# Surrogate-model predictions for known or invented materials (not simulated directly)

With ML-r2SCAN with HSE06 band edges, we obtain for the interface between Nb3Ge and 6H-SiC(000-1) (remark: this method failed a lab check) an electron barrier of 1.2 eV.

Calculations on the interface between Ni2In and H-terminated diamond(110) with ML-r2SCAN with HSE06 band edges (remark: this method failed a lab check) yield an electron barrier of 4.9 eV.

Calculations on the interface between Pd2Si and 4H-SiC(000-1) with ML-r2SCAN with HSE06 band edges (remark: this method failed a lab check) yield an electron barrier of 1.3 eV.

Calculations on the interface between Sr5Ge3 and GaN(10-10) with ML-r2SCAN with HSE06 band edges (remark: this method failed a lab check) yield an electron barrier of 1.1 eV.

Calculations on the interface between ScCu2Ga and AlN(000-1) with ML-r2SCAN with HSE06 band edges (remark: this method failed a lab check) yield an electron barrier of 1.6 eV.

With ML-r2SCAN with HSE06 band edges, we obtain for the interface between Ta5Sb4 and α-Ga2O3(11-20) (remark: this method failed a lab check) an electron barrier of 0.5 eV.

With ML-r2SCAN with HSE06 band edges, we obtain for the interface between RhPb and InAlAs2(001) (remark: this method failed a lab check) an electron barrier of 0.6 eV.

Calculations on the interface between VNi3 and Cd2SeTe(001) with ML-r2SCAN with HSE06 band edges (remark: this method failed a lab check) yield an electron barrier of 0.1 eV.

With ML-r2SCAN with HSE06 band edges, we obtain for the interface between Yb3Ge5 and Si(111), with segregated Ga (remark: this method failed a lab check) an electron barrier of 0.4 eV.

Calculations on YGa on diamond(110) with ML-r2SCAN with HSE06 band edges (remark: this method failed a lab check) yield an electron barrier of 4.2 eV.

Calculations on the interface between TiGa3 and GaN(000-1) with ML-r2SCAN with HSE06 band edges (remark: this method failed a lab check) yield an electron barrier of 0.5 eV.

Calculations on ErH2 on ZnS(001) with ML-r2SCAN with HSE06 band edges (remark: this method failed a lab check; 4f levels left out) yield an electron barrier of 0.6 eV.

Calculations on the interface between CuAl2 and Ga2AsP(001) with ML-r2SCAN with HSE06 band edges (remark: this method failed a lab check) yield an electron barrier of 1.0 eV.

Calculations on the interface between ZrAs and GaN(000-1) with ML-r2SCAN with HSE06 band edges (remark: this method failed a lab check) yield an electron barrier of 0.2 eV.

Calculations on the interface between Nb5Sb4 and SiGe(110) with ML-r2SCAN with HSE06 band edges (remark: this method failed a lab check) yield an electron barrier of 0.7 eV.

Calculations on the interface between V2Ga5 and Ge(110) with ML-r2SCAN with HSE06 band edges (remark: this method failed a lab check) yield an electron barrier of 0.6 eV.

Calculations on the interface between RhPb and Si(110), with segregated S with ML-r2SCAN with HSE06 band edges (remark: this method failed a lab check) yield an electron barrier of 0.5 eV.

Calculations on the interface between TiIr3 and c-BN(110) with ML-r2SCAN with HSE06 band edges (remark: this method failed a lab check) yield an electron barrier of 3.3 eV.

Calculations on the interface between TiRe and Cd2SeTe(001) with ML-r2SCAN with HSE06 band edges (remark: this method failed a lab check) yield an electron barrier of 0.0 eV.

With ML-r2SCAN with HSE06 band edges, we obtain for the interface between YPb2 and Si(001) (remark: this method failed a lab check) an electron barrier of 0.2 eV.

With ML-r2SCAN with HSE06 band edges, we obtain for the interface between La2Ni3 and AlGaN2(0001) (remark: this method failed a lab check) an electron barrier of 0.9 eV.

Calculations on the interface between Ca5Si3 and Ga2AsP(001) with ML-r2SCAN with HSE06 band edges (remark: this method failed a lab check) yield an electron barrier of 1.0 eV.

Calculations on the interface between ScGa2 and 6H-SiC(0001) with ML-r2SCAN with HSE06 band edges (remark: this method failed a lab check) yield an electron barrier of 1.0 eV.

Calculations on the interface between NbCrN and AlN(0001) with ML-r2SCAN with HSE06 band edges (remark: this method failed a lab check) yield an electron barrier of 3.0 eV.